Surrogate-model predictions

zircon-type hafnium orthosilicate in I41/amd, interstitial Co (Co_{i}) diffusion, q = +3 by ML-predicted HSE → migration barrier 1.01 eV